ML-r²SCAN+rVV10 gives LaInSe in P4/nmm an E_form of -1.47 eV/atom. ML-r²SCAN gives Ca₂GaGe in Pmma an E_form of -0.62 eV/atom. ML-r²SCAN predicts that NaLa₃In₂S₈ in Cmc2₁ has an E_form of -1.77 eV/atom. ML-r²SCAN gives La₂PdSi₂ in Immm an E_form of -0.87 eV/atom. ML-r²SCAN gives W₂Ir₄Au in I4/mmm an E_form of -0.12 eV/atom. ML-r²SCAN+U predicts that Ba₂YMnO₆ in Fm3̄m has an E_form of -2.85 eV/atom. ML-r²SCAN gives Nd2Ir7 in Pmma an E_form of -0.52 eV/atom. ML-r²SCAN predicts that Ti₄NbNiN₄ in Cmmm has an E_form of -1.56 eV/atom. ML-r²SCAN predicts that Ag2MoO4 in Pnnm has an E_form of -1.28 eV/atom. ML-r²SCAN predicts that Ba2NdNbO6 in C2/m has an E_form of -3.32 eV/atom. ML-r²SCAN+rVV10 predicts that TlNpH₂Cl₈ in P1̄ has an E_form of -1.34 eV/atom. ML-r²SCAN predicts that NaTiVO₅ in C2/c has an E_form of -2.81 eV/atom. ML-OFR2 predicts that Sr₂CuZn₇ in P4̄m2 has an E_form of -0.19 eV/atom. ML-r²SCAN predicts that Cu3Bi in Pm-3m has an E_form of 0.24 eV/atom. ML-r²SCAN gives Sc4FeZn3 in P4/mmm an E_form of -0.29 eV/atom. ML-r²SCAN predicts that CrIr₄ in R3̄m has an E_form of -0.15 eV/atom. ML-r²SCAN+rVV10 predicts that Ba5Mg5Be2Zn3P10 in P21 has an E_form of -0.97 eV/atom. ML-r²SCAN gives Si₃Cu₁₁ in Immm an E_form of 0.00 eV/atom. ML-r²SCAN+U gives CuMg₂IrO₆ in R3 an E_form of -1.62 eV/atom. ML-r²SCAN predicts that Ca2InN2 in C2/m has an E_form of -0.71 eV/atom. ML-r²SCAN+U gives Mn₂HfTaO₈ in Cmmm an E_form of -2.73 eV/atom. ML-r²SCAN gives Ca2HgAsP in Cmc21 an E_form of -1.02 eV/atom. ML-r²SCAN predicts that KGaS2 in I4/mcm has an E_form of -1.21 eV/atom. ML-r²SCAN gives Na₂HfO₂S in C2/m an E_form of -2.51 eV/atom.